At the ML-r2SCAN + spin-orbit coupling level, orthorhombic BaLaKTeS2 (Cmcm, #63) shows a spin-splitting coefficient αCB of 0.0000 eV Å. According to ML-r2SCAN + spin-orbit coupling, monoclinic Li2Pb2O3 (C2/m, #12) has a spin-splitting coefficient αCB of 0.0000 eV Å. According to ML-r2SCAN + spin-orbit coupling, RbAg5F6 (C2/m) has a spin-splitting coefficient αCB of 0.0000 eV Å. At the ML-r2SCAN + spin-orbit coupling level, tetragonal Tl2Ac2Si3O10 (I4/mmm, #139) shows a spin-splitting coefficient αCB of 0.0000 eV Å. According to ML-r2SCAN + spin-orbit coupling, Cs6KNa2Tl3Br12 (P2/m) has a spin-splitting coefficient αCB of 0.0000 eV Å. At the ML-r2SCAN + spin-orbit coupling level, rhombohedral Ag2K2HgSb2 (R-3m, #166) shows a spin-splitting coefficient αCB of 0.0000 eV Å. According to ML-r2SCAN + spin-orbit coupling, triclinic C22H16N2O2 (P-1, #2) has a spin-splitting coefficient αCB of 0.0000 eV Å. According to ML-r2SCAN + spin-orbit coupling, hexagonal RbLi3CaGe6As10 (P63/mmc, #194) has a spin-splitting coefficient αCB of 0.0000 eV Å. At the ML-r2SCAN + spin-orbit coupling level, NaLi3Pt2O6 (P1) shows a spin-splitting coefficient αCB of 0.1776 eV Å. According to ML-r2SCAN + spin-orbit coupling, monoclinic C3H7BaN3O3S3 (P21/c, #14) has a spin-splitting coefficient αCB of 0.0000 eV Å. According to ML-r2SCAN + spin-orbit coupling, trigonal MgW2Se6 (P-3m1, #164) has a spin-splitting coefficient αCB of 0.0000 eV Å. At the ML-r2SCAN + spin-orbit coupling level, orthorhombic CsNH2SO3 (Pnma, #62) shows a spin-splitting coefficient αCB of 0.0000 eV Å. At the ML-r2SCAN + spin-orbit coupling level, triclinic MgSeO3 (P-1, #2) shows a spin-splitting coefficient αCB of 0.0000 eV Å. At the ML-r2SCAN + spin-orbit coupling level, monoclinic ThZrS4 (C2/m, #12) shows a spin-splitting coefficient αCB of 0.0000 eV Å. According to ML-r2SCAN + spin-orbit coupling, AgGeIrS4 (Imma) has a spin-splitting coefficient αCB of 0.0000 eV Å. At the ML-r2SCAN + spin-orbit coupling level, tetragonal Cs2TeI2Br4 (I4/mmm, #139) shows a spin-splitting coefficient αCB of 0.0000 eV Å. At the ML-r2SCAN + spin-orbit coupling level, rhombohedral Na2TiUO6 (R3, #146) shows a spin-splitting coefficient αCB of 0.1146 eV Å. According to ML-r2SCAN + spin-orbit coupling, LaPO3 (P21/m) has a spin-splitting coefficient αCB of 0.0000 eV Å. At the ML-r2SCAN + spin-orbit coupling level, triclinic C4H14CrP2S4 (P-1, #2) shows a spin-splitting coefficient αCB of 0.0000 eV Å. At the ML-r2SCAN + spin-orbit coupling level, monoclinic K6Al3P2H16 (Cc, #9) shows a spin-splitting coefficient αCB of 0.0745 eV Å. According to ML-r2SCAN + spin-orbit coupling, triclinic CdSb2H4F16 (P-1, #2) has a spin-splitting coefficient αCB of 0.0000 eV Å. At the ML-r2SCAN + spin-orbit coupling level, orthorhombic Ba4SbPTe (Cmcm, #63) shows a spin-splitting coefficient αCB of 0.0000 eV Å. At the ML-r2SCAN + spin-orbit coupling level, monoclinic SrGaAsO (C2/m, #12) shows a spin-splitting coefficient αCB of 0.0000 eV Å. At the ML-r2SCAN + spin-orbit coupling level, K2U2W2O13 (P-1) shows a spin-splitting coefficient αCB of 0.0000 eV Å.